Formula; Method; Remark; Energy of formation from the elements [eV atom⁻¹]
amorphous Bi34Zr12Al7Te47; ML-r2SCAN+rVV10; a learned potential made the glass; -0.25
Fe0.69Co0.09B0.04P0.18 metallic glass; ML-r²SCAN; a learned potential made the glass; -0.10
a-Si0.52Ga0.29Na0.19O1.57; ML-r2SCAN+rVV10; a learned potential made the glass; -2.59
amorphous Zn80Ge16Sn4 oxide; ML-r2SCAN+rVV10; a learned potential made the glass; -1.62
amorphous Ta48Si40Ti12 oxide; ML-r2SCAN+rVV10; a learned potential made the glass; -3.02
amorphous Sn73Cu14Zn9Ta4 oxide; ML-r2SCAN+rVV10; a learned potential made the glass; -1.75
a-Si0.4Se0.28S0.32; ML-r2SCAN+rVV10; a learned potential made the glass; -0.42
Fe0.35Co0.33B0.32 metallic glass; ML-r²SCAN; a learned potential made the glass; -0.04
a-Al0.58Ba0.42O1.29; ML-r2SCAN+rVV10; a learned potential made the glass; -3.22
a-Hf0.86Zr0.08Si0.06O2; ML-r2SCAN+rVV10; a learned potential made the glass; -3.69
a-Si0.61O0.17H0.22 (density 2.467 g/cm³); ML-r2SCAN+rVV10; a learned potential made the glass; -0.42
amorphous Bi25Ag38Te37; ML-r2SCAN+rVV10; a learned potential made the glass; 0.00
a-Nb0.53Ti0.41Ta0.06O2.29; ML-r2SCAN+rVV10; a learned potential made the glass; -3.03
amorphous silicon boron titanium oxynitride (B/(Si+B+Ti) = 0.27, Ti/(Si+B+Ti) = 0.14, N/(N+O) = 0.15); ML-r2SCAN+rVV10; a learned potential made the glass; -2.57
a-Zn0.36Sn0.34In0.17Mg0.13O1.42; ML-r2SCAN+rVV10; a learned potential made the glass; -1.83
a-Bi0.5Ge0.25Si0.25O1.75; ML-r2SCAN+rVV10; a learned potential made the glass; -1.88